Calculated results with some random noise added

{"formula": "alpha-Al2O3", "sg": "R-3c, #167", "case": "fluorine substitutional on oxygen adjacent to a zirconium substitutional on aluminum", "xc": "approximate hybrid DFT (HSE06)", "trap level Et − Ev (0/1−) [eV]": 6.25}
{"formula": "hexagonal BN", "case": "silicon substitutional on boron adjacent to a silicon substitutional on boron", "xc": "approximate hybrid DFT (HSE06)", "remark": "Si_B–Si_B(-2) has rearranged away from the named sites", "trap level Et − Ev (0/2−) [eV]": 4.95}
{"formula": "tetragonal GeO2", "case": "fluorine substitutional on oxygen adjacent to a germanium vacancy", "xc": "approximate hybrid DFT (HSE06)", "remark": "F_O–v_Ge(+2) can rearrange into a lower defect; the host may rearrange around F_O–v_Ge(+2); a lower state of F_O–v_Ge(+2) may be missing; F_O–v_Ge(+1) can rearrange into a lower defect; the host may rearrange around F_O–v_Ge(+1); F_O–v_Ge can rearrange into a lower defect", "trap level Et − Ev (2+/1+) [eV]": 0.31}
{"formula": "monoclinic HfZrO4", "sg": "Pc, #7", "case": "lanthanum substitutional on zirconium adjacent to a tantalum substitutional on hafnium, ordered alloy structure", "xc": "approximate hybrid DFT (HSE06)", "trap level Et − Ev (0/1−) [eV]": 5.41}